AuCu/ZnTe(001) Schottky contact by ML-r2SCAN meta-GGA -> interfacial energy 0.8 J/m²
Y2Nb4InGe3Pt4 (Pmma) by ML-r2SCAN meta-GGA -> bulk modulus K 155 GPa